trigonal B2O3(01-11) contacted by cubic LaRu2(110) was studied in ML-r²SCAN+rVV10 with HSE06 band edges (remark: this method failed a lab check), where its electron barrier equals 3.0 eV. Within ML-r2SCAN, non-crystalline Ti0.18B0.22O0.19H0.41 (2.254 g/cm3) (remark: a learned potential made the glass) is found to have a static dielectric constant of 14. The neutral Te vacancy in antimony telluride (Sb2Te3) (P21/m, #11) (Te-rich limit) was studied in ML-r²SCAN+rVV10, where its defect formation energy equals 1.4 eV. non-crystalline Si0.63Zr0.19Mg0.14Bi0.04O1.84 was studied in ML-r2SCAN (remark: a learned potential made the glass), where its static dielectric constant equals 7.4. the GaAsSb (Sb fraction 0.8125)/In0.0625Al0.9375As0.625Sb0.375 heterojunction (substrate: InAs(001)) was studied in ML-HSE06 + SOC (remark: this method failed a lab check), where its hole barrier from the first layer into the second equals 0.6 eV. Within ML-r2SCAN, the (0 0 1) MgPd5Zn2 surface (I4/mmm, #139) is found to have a work function of 4.3 eV. Within ML-r2SCAN, a crystalline Hf3VN4 gate electrode on HfO2 (remark: a learned potential made the glass) is found to have a unrelaxed work of separation of 2.5 J/m². Al0.8B0.2S0.6N0.6 on GaN was studied in ML-r²SCAN with hybrid band edges (remark: a learned potential made the glass; this method failed a lab check), where its electron barrier equals 1.8 eV. V3IrO6 (R-3, #148) was studied in ML-r²SCAN+U, where its estimated band gap equals 0.5 eV. O vacancy in AgTiO(PO4) (C2/c) (in the growth that favours it most) was studied in ML-r²SCAN with HSE06 band edges (remark: further charges may be stable), where its formation energy with Fermi level in mid gap equals 2.2 eV. BL PdSeS was studied in ML-r²SCAN+rVV10 (remark: this method failed a lab check), where its work of separation equals 0.41 J/m². K in Ag at 650 K was studied in ML-r2SCAN, where its free energy of segregation to grain boundaries equals -0.8 eV. Within ML-r²SCAN+rVV10 with HSE06 band edges, Na(110) on InTaO4(010) (wolframite structure) is found to have an electron barrier of 1.3 eV. the (1 1 0) La9Nd3S3N4O9 surface (F-43m, #216) (from the bulk band edges) was studied in ML-HSE06 (remark: 4f levels left out), where its ionization potential equals 3.7 eV. Within ML-r2SCAN, RbBe2AlSe4 (Pc, #7) (temperature: 300) is found to have a mean lattice thermal conductivity with one isotope of each element at 300 K by the Boltzmann equation in r2SCAN of 1.9 W/(m K). the ZnMgTe (Zn fraction 0.8125)/ZnSeTe (Te fraction 0.8125) heterojunction (substrate: GaSb(110)) was studied in ML-HSE06 + SOC (remark: this method failed a lab check), where its electron barrier from the first layer into the second equals -0.3 eV. Within ML-r2SCAN, the (10-10) ZrCo3Si3Tc6B2 surface (P6/mmm, #191) is found to have a work function of 4.7 eV. The indium–yttrium anti-site defect pair in ordered YIn0.5Ga0.5O3 (P21, #4) (charge: 0) was studied in ML-r2SCAN, where its energy to exchange two nearby atoms equals 0.5 eV. Within ML-r2SCAN, the Si vacancy in CaMg15Si8 (R3m, #160) (remark: further charges may be stable) is found to have a transition level above valence band (0/-1) of 0.6 eV. K2Ni5SnIr10 (C2/m, #12) was studied in ML-PBEsol + SOC, where its resistivity at 300 K equals 57 μΩ cm. Zr4HfN5 (I4/mmm) was studied in ML-r2SCAN (remark: without LO-TO splitting), where its top optical phonon equals 543 cm⁻¹. The neutral S vacancy in Li7BiS2 (C2/m, #12) (S-rich limit) was studied in ML-r²SCAN+rVV10, where its defect formation energy equals 5.0 eV. Within ML-HSE06, the Ba vacancy in Ba2GeO3 (Pm, #6) (remark: further charges may be stable) is found to have a transition level above valence band (0/-1) of 0.3 eV. Within ML-r2SCAN, the (1 0 1) ScSe2 surface (Pnma, #62) is found to have a surface energy of 0.3 J/m².